Surrogate-model predictions

bixbyite In$_{2}$O$_{3}$ in Ia$\bar{3}$, #206, interstitial F complexed with interstitial Cl
functional: ML-DFT-HSE06
association energy (Cl$_\text{i}$ (q = +1) + F$_\text{i}$ (q = 0) → (Cl$_\text{i}$-F$_\text{i}$) (q = +1), energy cost of separating the pair): 0.31 eV

anatase TiO$_{2}$ in I4$_{1}$/amd, #141, O-vacancy-assisted migration of O-site F, singly positive
functional: ML-predicted DFT-r2SCAN
migration barrier: 2.29 eV

zinc-blende SiC, interstitial Cl complexed with Be incorporated on the Si sublattice
functional: ML-estimated DFT-HSE06
remark: shallow levels aren't counted
(0/-) thermodynamic transition level above the valence band edge: 0.87 eV

monoclinic HfO2 in P21/c, I on O's site next to Ta on Hf's site
functional: ML-estimated DFT-HSE06
remark: shallow levels aren't counted
(+/0) thermodynamic transition level above the valence band edge: 4.54 eV

wurtzite AlN, S incorporated on the N sublattice complexed with As incorporated on the N sublattice
functional: ML-DFT-HSE06
remark: shallow levels aren't counted
(+/0) thermodynamic transition level above the valence band edge: 5.19 eV

garnet Y$_{3}$Al$_{5}$O$_{12}$ in Ia$\bar{3}$d, #230, O-vacancy-assisted migration of O-site S, doubly positive
functional: estimated DFT-r2SCAN
migration barrier: 1.83 eV

rutile SnO$_{2}$, Nb incorporated on the Sn sublattice complexed with Be incorporated on the Sn sublattice
functional: surrogate DFT-HSE06
association energy (neutral defects, energy cost of separating the pair): 2.71 eV

low quartz (SiO$_{2}$), interstitial Cu complexed with interstitial Be
functional: ML-DFT-HSE06
remark: shallow levels aren't counted
(+/-) thermodynamic transition level above the valence band edge: 6.51 eV